Neither calculated nor measured, every value below is a machine-learned model's estimate of what the named method would find. Some random noise has been added.

Applied to a cluster of one Se and one In substituted next to a vacancy in Ge, estimated HSE06 gives the total binding energy (neutral cluster relative to all its separate neutral parts, positive if bound) as 3.3 eV.
Estimated HSE06 puts the pair binding energy (energy of the isolated neutral defects minus that of the neutral pair) for silicon containing an extra Na atom between lattice sites and one Cl atom in an interstitial position as nearest neighbours at 1.16 eV.
With exchange and correlation described by estimated HSE06, the binding energy of the added interstitial for the complex formed when an extra Mn atom between lattice sites joins a cluster of three Mg substituted next to a vacancy in germanium (remark: all defects neutral) is 2.4 eV.
For a defect pair in SiGe (F-43m) with Co substituting for Si next to a single B interstitial, the binding energy (neutral pair relative to its separate neutral parts, positive if bound) at the estimated HSE06 level of theory is 2.3 eV.
Here the defect binding energy (pair and separate parts all uncharged, positive means bound) for a defect pair in Ge (Fd-3m) with an extra C atom between lattice sites next to a substitutional O atom is given by estimated HSE06 as 2.91 eV.
Property: defect-pair binding energy (all species neutral, positive for attraction); system: the 1NN complex of Ge substituting for Si with Ni substituting for Si in silicon; estimated HSE06 value: -0.1 eV.
If estimated HSE06 is used for germanium containing one B atom in an interstitial position and a single Cl interstitial as nearest neighbours (remark: all defects neutral), the resulting defect-defect binding energy is 1.4 eV.
Density functional theory with estimated HSE06 puts the interstitial binding energy (relative to the existing neutral cluster and a distant neutral interstitial, positive if bound) for the complex formed when an interstitial Fe atom joins the Zn2V cluster in Ge (Fd-3m) at about 2.0 eV.
Estimated HSE06 puts the neutral-pair binding energy (positive when the pair is more stable than its separate neutral parts) for the nearest-neighbour configuration of a single vanadium interstitial and a single S interstitial in SiGe, ordered as zinc blende (the real alloy is random) at about 0.7 eV.
The estimated HSE06 data give the attachment energy (one extra neutral interstitial joining a neutral cluster, positive if bound) for the Ni_i defect bound to the vacancy-dopant cluster Se2V in silicon as 1.99 eV.
